Surrogate-model predictions for materials that may not exist:

Formula & Space group & Functional & Result \\
\hline
Li14 Na1 Ni6 O12 Pb1 & P-4m2, no. 115 & ML-r2SCAN & crystal density 4.5 g/cm^3 \\
Cd4 Cu8 Fe1 O12 S4 Sn3 & Cm, no. 8 & ML-r2SCANh & magnetic moment per atom 0.01 Bohr magnetons per atom \\